Surrogate-model predictions

At the ML-r²SCAN+rVV10 level, P42/nmc Nb4O5(101) on Fm-3m RbH(100) (remark: this method failed a lab check: work of separation) shows an interfacial work of separation of 1.15 J m-2.

According to ML-r²SCAN+rVV10, a film of orthorhombic V<sub>2</sub>C(111) on cubic InAs(110) (remark: this method failed a lab check: work of separation) has an interfacial work of separation of 2.51 J m-2.

According to ML-r²SCAN+rVV10, a film of TiSi<sub>2</sub>(010) [Fddd] on orthorhombic ScSi(111) has an interfacial work of separation of 2.22 J m-2.

At the ML-r²SCAN+rVV10 level, CuPd(110)/B-terminated VB<sub>2</sub>(0001) (remark: this method has passed no lab check, and failed one on pairs that react) shows an interfacial work of separation of 3.78 J m-2.

According to ML-r²SCAN+rVV10, a film of tetragonal BaMoO<sub>4</sub>(001) on tetragonal SnO(001) has an interfacial work of separation of 0.4 J m-2.

According to ML-r²SCAN+rVV10, P6/mmm CoSn(10-10) on I-42d AgGaS2(110) (remark: this method failed a lab check: work of separation) has an interfacial work of separation of 1.62 J m-2.

At the ML-r²SCAN+rVV10 level, a film of cubic RuAl(111) on hexagonal Zr<sub>5</sub>Al<sub>3</sub>C(0001) shows an interfacial work of separation of 5.02 J m-2.

According to ML-r²SCAN+rVV10, I41/amd YPO4(110) on P63/mmc InGaO3(0001) has an interfacial work of separation of 0.78 J m-2.

According to ML-r²SCAN+rVV10, Pm-3m LiTl(111) on P6/mmm YCu5(0001) has an interfacial work of separation of 2.31 J m-2.

At the ML-r²SCAN+rVV10 level, a film of tetragonal Zr<sub>2</sub>Si(101) on triclinic HfZrO<sub>4</sub>(110) [baddeleyite (110)] (remark: this method failed a lab check: work of separation) shows an interfacial work of separation of 2.12 J m-2.

At the ML-r²SCAN+rVV10 level, a film of γ′-Cu<sub>3</sub>Al(001) on orthorhombic IrSi(101) shows an interfacial work of separation of 3.04 J m-2.

At the ML-r²SCAN+rVV10 level, Zr(0001) on YF3(010) (β-YF3 structure) (remark: this method failed a lab check: a work of adhesion's change between two substrates) shows an interfacial work of separation of 0.79 J m-2.

According to ML-r²SCAN+rVV10, a film of orthorhombic Ru<sub>2</sub>Si(010) on cubic Laves phase YPt<sub>2</sub>(110) has an interfacial work of separation of 3.88 J m-2.

At the ML-r²SCAN+rVV10 level, a film of cubic Cu<sub>3</sub>TaSe<sub>4</sub>(110) on cubic SiGe(110) shows an interfacial work of separation of 1.04 J m-2.

According to ML-r²SCAN+rVV10, Fm-3m RbI(110) on R-3m KNdS2(10-14) has an interfacial work of separation of 0.28 J m-2.

At the ML-r²SCAN+rVV10 level, a film of antifluorite K<sub>2</sub>Te(110) on orthorhombic SrZnO<sub>2</sub>(001) shows an interfacial work of separation of 0.91 J m-2.

At the ML-r²SCAN+rVV10 level, F-43m BP(111)B on Cmcm BaPdS2(110) shows an interfacial work of separation of 0.66 J m-2.

At the ML-r²SCAN+rVV10 level, a film of cubic Na<sub>2</sub>S(110) on cubic SrN<sub>2</sub>O<sub>6</sub>(110) shows an interfacial work of separation of 0.46 J m-2.

According to ML-r²SCAN+rVV10, a film of half-Heusler VFeSb(100) on tetragonal SnO(001) has an interfacial work of separation of 1.15 J m-2.

According to ML-r²SCAN+rVV10, a film of cubic LaB<sub>6</sub>(111) on tetragonal NbP(101) has an interfacial work of separation of 1.82 J m-2.

According to ML-r²SCAN+rVV10, a film of bcc Li(110) on hexagonal Ru(10-10) has an interfacial work of separation of 2.63 J m-2.

At the ML-r²SCAN+rVV10 level, a film of tetragonal MnIr(112) on cubic C(111) (remark: this method failed a lab check: work of separation) shows an interfacial work of separation of 4.24 J m-2.

At the ML-r²SCAN+rVV10 level, In(101)/rutile-type GeO<sub>2</sub>(100) (remark: this method failed a lab check: a work of adhesion's change between two substrates) shows an interfacial work of separation of 0.52 J m-2.

According to ML-r²SCAN+rVV10, a film of fcc Pt(110) on cubic ZrC(100) has an interfacial work of separation of 3.74 J m-2.